Machine-learning estimates, not calculations

Calculations on Si on Al's site next to interstitial Fe in α-Al2O3 (space group R-3c) with ML-estimated HSE06 (remark: shallow levels aren't counted) yield a transition level ε(+2/+1) measured from the VBM of 4.44 eV.
Calculations on a Ta–Be defect pair (Ta(Zn)–Be(i)) in zinc-blende ZnS (space group F-43m, No. 216) with estimated HSE06 (remark: shallow levels aren't counted) yield a transition level ε(+1/0) measured from the VBM of 2.89 eV.